Predictions of a model fitted to DFT (not calculations).

crystal	space group	theory	remark	result
monolayer GaS on ZrN(100)	-	ML-r2SCAN+rVV10 with HSE06 band edges	this method failed a lab check	φBn 0.43 eV
CoSbPPb2	Immm	ML-r²SCAN	-	average linear thermal expansivity at T = 300 K 15.0 ×10⁻⁶ K⁻¹
V3Cr13SiNi3(031)	Pnma	ML-r²SCAN	-	work function Φ 4.31 eV
InGe3N3	C2/c	ML-r²SCAN	-	shear elastic modulus 51 GPa
GaAs0.375P0.625/In0.625Ga0.375As heterojunction grown on AlAs0.71Sb0.29(110)	-	ML-HSE06+SOC	this method failed a lab check	conduction-band edge of In0.625Ga0.375As above that of GaAs0.375P0.625 -0.36 eV
crystalline TcPd on amorphous ZrO2	-	ML-r²SCAN	a learned potential made the glass	work of separation W_sep without relaxation 1.94 J m⁻²
In0.4375Al0.5625As0.75Sb0.25/In0.375Al0.3125Ga0.3125As heterojunction grown on GaAs(001)	-	ML-HSE06+SOC	this method failed a lab check	conduction-band edge of In0.375Al0.3125Ga0.3125As above that of In0.4375Al0.5625As0.75Sb0.25 -0.16 eV
F-43m ZnS(110) on Pmn21 Cu2CdGeS4(010)	-	ML-r2SCAN+rVV10 with HSE06 band edges	-	valence-band edge of ZnS above that of Cu2CdGeS4 -0.75 eV
Zn2SnTiAs4	I-42m	ML-r²SCAN	-	static dielectric constant ε0 17.3
K2LiAsO4	Pbca	ML-r²SCAN	-	average lattice thermal conductivity κL at 300 K without isotope scattering (Boltzmann transport equation, r2SCAN) 0.87 W/(m·K)
amorphous Sc42La39Lu19 oxide	-	ML-r2SCAN+rVV10	a learned potential made the glass	mass density 5.96 g/cm3
Cu(111) on CaMoO4(001) (scheelite structure)	-	ML-r2SCAN+rVV10 with HSE06 band edges	-	φBn 0.60 eV